Machine-learning estimates, not calculations

Task: estimate the ML-predicted HSE06 result for Fe in place of one Hf atom next to P in place of one Hf atom in HfZrO4 (Pc) (an ordered alloy).
Answer: binding energy of the +1 complex 0.33 eV

Task: estimate the surrogate HSE06 result for gallium at an oxygen site next to a Hf_Zr substitution in monoclinic ZrO2 (remark: shallow levels aren't counted).
Answer: transition level above valence band (+1/0) 2.9 eV

Task: estimate the estimated HSE06 result for the Mo_Hf-Si_O pair in polar orthorhombic HfO2.
Answer: neutral complex dissociation energy 2.07 eV

Task: estimate the ML-estimated HSE06 result for S on O's site next to interstitial Cu in c-In2O3.
Answer: binding energy for all-neutral constituents 0.41 eV

Q: What does ML-predicted HSE06 give for cadmium replacing an aluminum atom paired with a manganese atom at an interstitial site in wurtzite AlN?
A: The binding energy, neutral complex from neutral partners is 3.33 eV.

Task: estimate the surrogate HSE06 result for the B_Si-Mn_i pair in 3C-SiC.
Answer: pair binding energy (B_Si(-1) + Mn_i(+2) → B_Si–Mn_i(+1)) 2.49 eV

Q: What does estimated r2SCAN give for N(O) diffusing via V(O) with charge -1 in wurtzite ZnO?
A: The long-range migration barrier is 2.77 eV.

Task: estimate the ML-HSE06 result for substitutional lanthanum on the gallium sublattice paired with interstitial chromium in β-Ga2O3 (C2/m).
Answer: binding energy (positive if they attract) (between neutral defects) 0.21 eV

Task: estimate the surrogate HSE06 result for the K_Zn-Si_Ga complex in InGaZnO4 (P2/m) (an ordered alloy).
Answer: pair binding energy for a Fermi level at mid-gap 0.59 eV

Q: What does ML-estimated HSE06 give for Na on Si's site next to Sn on Si's site in diamond cubic Si?
A: The binding energy at E_F = the valence band's top is 0.49 eV.

Task: estimate the ML-predicted hybrid DFT (HSE06) result for a substitutional silver dopant adjacent to a substitutional vanadium dopant in carbon (C) (Fd-3m, #227).
Answer: binding energy of the complex ((Ag_{C}-vanadium_{C})^0 formed from Ag_{C}^- + vanadium_{C}^+, positive = bound) 5.2 eV

Q: What does ML-r2SCAN give for P_int, q = +1 in GeO2 (P3121) (α-quartz)?
A: The rate-limiting migration barrier is 1.36 eV.